Estimates, from a fitted model

Columns: ML-estimated Poisson's ratio ν; ML-estimated Young's modulus E [GPa]; ML-estimated volume per atom [Å³]; ML-estimated formation enthalpy [eV/atom]
Hf3SiC2 is 0.21, 320, 14.26, -0.99
LuPrSe3Sn2Te2 is 0.27, 60, 28.6, -1.19
KO2Y is 0.24, 139, 15.93, -3.09
F5Ge2Sb (I4/mcm) is 0.25, 32.0, 17.43, -2.03
Fe2O7Sm2Sr is 0.30, 188, 12.56, -2.90
Al0.46Pt3.54 is 0.37, 202, 14.76, -0.31
As0.8Bi1.2O3 is 0.24, 61, 15.88, -1.35
CrIrRh is 0.24, 413, 13.47, -0.15
InMgP3Sn is 0.30, 75, 24.9, -0.40
L21 AlMnTi2 is 0.27, 157, 15.13, -0.34
C2N3Nb3Sc2 (Fm-3m) is 0.21, 443, 11.17, -1.38
AlCo2V3 is 0.28, 222, 12.62, -0.29
Ce0.06Pr0.94B5.87 (Pm-3m) is 0.22, 264, 10.12, -0.51
LaNb3O9 is 0.29, 198, 12.81, -3.11
Yb0.94Fe3.8Rh0.2Sb12.07 is 0.22, 128, 22.2, -0.20
Ba0.42Si4Sb3.6Sn8.4 is 0.30, 53, 28.0, -0.05
HgS2 is 0.32, 50, 22.1, -0.17
CCo2O4 is 0.32, 132, 9.96, -1.45
CuIn4O16Sb2 is 0.32, 118, 13.14, -1.42